Estimates, from a fitted model

For each compound: ML-estimated formation enthalpy [eV per atom]; ML-estimated Debye temperature [K]; ML-estimated bulk modulus B [gigapascals]; ML-estimated modulus of rigidity [GPa]; ML-estimated Young modulus [GPa]
Ir0.2Fe0.8O2: -1.4, 520, 200, 79, 208
Rb2TeF6: -2.6, 190, 19.2, 9.9, 25.4
CaNb: 0.13, 229, 46.3, 18.7, 46.8
GdS2 [P6_3/mmc, No. 194]: -2.0, 305, 83, 42.2, 102
Ca5P2O10: -3.3, 557, 104, 51, 129
Yb2Te3: -1.5, 167, 48.1, 20.3, 53
TlC3: 0.41, 248, 67, 37.4, 94
NaNiN: -0.14, 378, 61, 34.5, 88